Estimated by a model fitted to DFT

When Ca on the Hf site next to an extra, interstitial Fe atom in baddeleyite-type HfO2 is calculated with surrogate HSE06 (remark: shallow levels aren't counted), the ε(0/-1) − E_V is 2.9 eV.